Estimates for ideal, clean interfaces

Pm-3m TbMg(100) on Pnma LaFeO3(100) by ML-r2SCAN+rVV10 (remark: this method failed a lab check: work of separation) → interface separation energy 2.96 J/m²
SrMg(100) (Pm-3m)/Cu<sub>2</sub>ZnSiTe<sub>4</sub>(001) (I-42m) stack by ML-r2SCAN+rVV10 (remark: this method failed a lab check: work of separation) → interface separation energy 1.88 J/m²
Nb<sub>3</sub>Au(100) (Pm-3n)/TmOI(001) (P4/nmm) stack by ML-r2SCAN+rVV10 (remark: this method failed a lab check: work of separation) → interface separation energy 1.04 J/m²
R-3c AlF3(10-14) on P4/nmm AgLaOS(102) by ML-r2SCAN+rVV10 → interface separation energy 1.01 J/m²
ScGe(001) (Cmcm)/Ti<sub>9</sub>Se<sub>2</sub>(010) (Pbam) stack by ML-r2SCAN+rVV10 → interface separation energy 1.82 J/m²
I41/amd Mo2N(101) on P4/nmm LaCuOSe(100) by ML-r2SCAN+rVV10 (remark: this method failed a lab check: work of separation) → interface separation energy 2.9 J/m²
Pm-3m BaSnO3(100) on R-3m AgScO2(01-12) by ML-r2SCAN+rVV10 → interface separation energy 1.2 J/m²
Fe<sub>3</sub>Al(100) (Fm-3m)/LaAsTe(001) (Pnma) stack by ML-r2SCAN+rVV10 (remark: this method failed a lab check: work of separation) → interface separation energy 1.82 J/m²
Pnma IrGe(001) on P63mc MgTe(11-20) by ML-r2SCAN+rVV10 (remark: this method failed a lab check: work of separation) → interface separation energy 1.05 J/m²
LaPO<sub>4</sub>(001) with a La(001) overlayer by ML-r2SCAN+rVV10 (remark: this method failed a lab check: a work of adhesion's change between two substrates) → work of interfacial separation per unit area 1.05 J/m²
Ni<sub>3</sub>N(10-11) (P6<sub>3</sub>22)/PaN(111) (Fm-3m) stack by ML-r2SCAN+rVV10 → interface separation energy 4.72 J/m²
Sb<sub>2</sub>Te(0001) (P-3m1)/RbNdSe<sub>2</sub>(0001) (R-3m) stack by ML-r2SCAN+rVV10 (remark: this method failed a lab check: work of separation) → interface separation energy 0.29 J/m²
I4/mmm TiAl3(101) on P-6m2 LiPd(0001) by ML-r2SCAN+rVV10 → interface separation energy 3.67 J/m²
Ru(0001) on MoSi2(101) (molybdenum disilicide structure) by ML-r2SCAN+rVV10 (remark: this method has passed no lab check, and failed one on pairs that react) → work of interfacial separation per unit area 4.6 J/m²
NiTe<sub>2</sub>(0001) (P-3m1)/C(111) (Fd-3m) stack by ML-r2SCAN+rVV10 (remark: this method failed a lab check: work of separation) → interface separation energy 2.35 J/m²
Fm-3m TiN(100) on Pm-3n Nb3Te(110) by ML-r2SCAN+rVV10 → interface separation energy 2.93 J/m²
P4/mbm Nb3B2(100) on Pm-3m YZn(100) by ML-r2SCAN+rVV10 → interface separation energy 3.29 J/m²
GaSb(110) (F-43m)/Bi<sub>2</sub>Sn<sub>2</sub>O<sub>7</sub>(110) (Fd-3m) stack by ML-r2SCAN+rVV10 → interface separation energy 0.6 J/m²
PtGe(001) (Pnma)/TaTe<sub>4</sub>(110) (P4/mcc) stack by ML-r2SCAN+rVV10 → interface separation energy 1.01 J/m²
P63/mmc Ti3AlC2(0001) on Fd-3m ZnGa2O4(111) by ML-r2SCAN+rVV10 (remark: this method failed a lab check: work of separation) → interface separation energy 3.69 J/m²
Hf<sub>3</sub>Te<sub>2</sub>(001) (I4/mmm)/ZrC(100) (Fm-3m) stack by ML-r2SCAN+rVV10 → interface separation energy 0.52 J/m²
Ni<sub>2</sub>Si(100) (Pnma)/Ti<sub>3</sub>Ge(110) (I-4) stack by ML-r2SCAN+rVV10 → interface separation energy 4.03 J/m²
InSe(0001) (P6<sub>3</sub>/mmc)/SnS<sub>2</sub>(0001) (P-3m1) stack by ML-r2SCAN+rVV10 → interface separation energy 0.19 J/m²
YF<sub>3</sub>(010) (Pnma)/HfO<sub>2</sub>(010) (Pbca) stack by ML-r2SCAN+rVV10 → interface separation energy 1.42 J/m²
Au(110) (Fm-3m)/Fe<sub>3</sub>Al(100) (Fm-3m) stack by ML-r2SCAN+rVV10 → interface separation energy 3.5 J/m²
In(001) (I4/mmm)/Cr<sub>3</sub>Si(111) (Pm-3n) stack by ML-r2SCAN+rVV10 → interface separation energy 2.76 J/m²
CoSi(110) (P2<sub>1</sub>3)/Pd<sub>16</sub>S<sub>7</sub>(110) (I-43m) stack by ML-r2SCAN+rVV10 → interface separation energy 3.37 J/m²
CuInSe<sub>2</sub>(110) (I-42d)/InSe(0001) (P6<sub>3</sub>/mmc) stack by ML-r2SCAN+rVV10 → interface separation energy 0.18 J/m²
NbIr(101) (P4/mmm)/YPd<sub>3</sub>(111) (Pm-3m) stack by ML-r2SCAN+rVV10 → interface separation energy 4.06 J/m²
PdCoO<sub>2</sub>(01-12) (R-3m)/CaGe<sub>2</sub>O<sub>5</sub>(010) (P-1) stack by ML-r2SCAN+rVV10 (remark: this method failed a lab check: work of separation) → interface separation energy 1.06 J/m²
Nb<sub>5</sub>Te<sub>4</sub>(110) (I4/m)/Pt<sub>3</sub>Si(11-1) (C2/m) stack by ML-r2SCAN+rVV10 → interface separation energy 1.66 J/m²
TaB<sub>2</sub>(10-12) (P6/mmm)/Ge<sub>2</sub>Sb<sub>2</sub>Te<sub>5</sub>(0001) (P-3m1) stack by ML-r2SCAN+rVV10 (remark: this method failed a lab check: work of separation) → interface separation energy 1.64 J/m²